ML-HSE06 gives rhombohedral Ag9Br12I3N (space group R-3) a predicted band gap of 0.00 eV.
ML-HSE06 predicts that Ba2CoTaO6 (space group Fm-3m) has a predicted band gap of 3.71 eV.
ML-HSE06 gives monoclinic Cd2Cs2InScTe6 (space group C2) a predicted band gap of 2.21 eV.
ML-GW (G₀W₀@r²SCAN) gives cubic Mg6O14Si3Sn (space group Fm-3m) a predicted band gap of 7.27 eV.
ML-HSE06 gives orthorhombic sodium lithium indium arsenide Na2LiInAs2 (space group Cmce) a predicted band gap of 1.22 eV.
ML-HSE06 predicts that monoclinic IN3O2Se4 (space group Pc) has a predicted band gap of 2.09 eV.
ML-HSE06 predicts that cubic sodium palladium silicide Na6Pd3Si46 (space group Pm-3) has a predicted band gap of 0.00 eV.
ML-HSE06 gives K2CdAsH (space group P21/m) a predicted band gap of 1.89 eV.